PbTi₀.₅Sn₀.₅O₃–SrHfO₃ heterointerface, coherently strained to (001)-oriented BaSn₀.₇₅Ge₀.₂₅O₃ / an ML model of a dielectric-dependent hybrid with spin–orbit coupling (remark: this method failed a lab check) / conduction band offset of SrHfO₃ with respect to PbSn₀.₅Ti₀.₅O₃: 2.10 eV
S1 Se2 Y3 (Immm) / ML-PBEsol / elastic shear modulus: 42.0 GPa
Hf15 O46 Sn1 Zn7 (P4₂/mnm) / ML-r2SCAN+U (remark: without LO-TO splitting) / maximum zone-center phonon frequency (no LO-TO splitting): 837 1/cm
Ni2 O4 Si1 (Pnma) / ML-HSE06 / estimated band gap: 5.09 eV
Ge1 Ir4 Li12 Zn1 (Pca2₁) / ML-r2SCAN+rVV10 / incompressibility: 61 GPa
Mo1 Pt1 Si1 (Pnma) / ML-r2SCAN / formation enthalpy: -0.50 eV/atom
Ca2 O6 P1 Sc1(101̄) (P2₁/m), from the bulk band edges / ML-HSE06 / ionization potential: 6.01 eV
As2 Sr3 (P3̄m1) / ML-r2SCAN and r2SCAN+rVV10 / static k value: 16.6
Ba1 C1 (I4₁/amd) / ML-r2SCAN / estimated band gap: 0.00 eV
Au3 Zn5 (C2/m) / ML-r2SCAN / incompressibility: 117 GPa
Tl4BaSe7 (P4/mbm) / ML-r2SCAN+rVV10 / estimated band gap: 0.40 eV
amorphous HfSiTaOx (Hf:Si:Ta = 54:35:11) / ML-r2SCAN with HSE06's shift (remark: a learned potential made the glass; this method failed a lab check) / estimated Tauc-plot optical bandgap: 5.33 eV
Al1 C1 La1 Mn2 (Cmcm) / ML-PBEsol / estimated band gap: 0.00 eV
NbTe2 (R3m), Te migration by the interstitial mechanism, path: the easiest / ML-r2SCAN+rVV10 on a learned potential's paths / diffusion barrier: 0.20 eV
O7 Sb1 Sc3 (C222₁), Sb_Sc defect / an ML model of the study of a defect (r2SCAN, against HSE06's band edges) (remark: further charges may be stable) / ΔEf of the defect at midgap under optimal growth conditions for its formation: 0.56 eV
Te5 Ti1 (Cm), I_Te defect / ML-r2SCAN with HSE06 band edges (remark: further charges may be stable) / E(0/+1) - E_VBM: 0.48 eV
Ag6 K10 Li4 Sn5 Te20 (P1̄) / ML-r2SCAN+rVV10 / elastic shear modulus: 9.6 GPa
hexagonal NiSb(101̄1) on orthorhombic Sb₂Se₃(100), lattice match 2 / ML-r2SCAN+rVV10 (remark: this method failed a lab check) / ideal work of separation (W_sep): 1.02 J/m²
As1 Be1 Sn1 Zn1 (Pca2₁) / ML-r2SCAN / incompressibility: 65 GPa
Mg1 S27 Zn26 (F4̄3m) / ML-r2SCAN and r2SCAN+rVV10 / optical permittivity ε_opt: 5.39
PtTe/ML BiOBr junction / ML-r2SCAN+rVV10 / unrelaxed work of separation W_sep: 0.24 J/m²
Ag3 Al1 In2 Te6 (R3m) / ML-r2SCAN / direction-averaged coefficient of linear thermal expansion (CLTE) at 300 K: 6.9 ppm/°C
O4 S1 Sr1 (I4₁/a) / ML-r2SCAN / estimated band gap: 6.75 eV
Cu7 Ga1 Ge1 Mg2 Si1(100) (P4̄2m) / ML-r2SCAN / WF: 4.38 eV
Y2Hf4BCN (P6322) / ML-r2SCAN / elastic shear modulus: 85 GPa
amorphous SiNbOx (Si:Nb = 58:42) / ML-r2SCAN+rVV10 (remark: a learned potential made the glass) / elastic modulus (E): 58 GPa
In0.125Al0.875Sb/MgSe0.6875Te0.3125 on Hg0.4375Mg0.5625Se(110) / ML-HSE06 with spin–orbit coupling (remark: this method failed a lab check) / valence band offset of In₀.₁₂₅Al₀.₈₇₅Sb with respect to MgSe₀.₆₈₇₅Te₀.₃₁₂₅: 1.81 eV
Ag1 Se8 Y5 (I4̄) / ML-HSE06 / estimated band gap: 2.18 eV
OsPdAl2 (P4/mmm) / ML-r2SCAN / estimated band gap: 0.00 eV
Ba2 Fe1 O3 (P3̄m1), Co_Fe defect / ML-HSE06 (remark: further charges may be stable) / E(-1/0) - E_VBM: 2.09 eV
SrMoO4 (I4/m), Sr migration by the vacancy mechanism, charge: 2, path: the easiest / ML-r2SCAN on a learned potential's paths / diffusion barrier: 1.82 eV
Rh₂Sn deposited on GaN(0001̄) / ML-r2SCAN with HSE06 band edges (remark: this method failed a lab check) / n-type Schottky barrier: 1.87 eV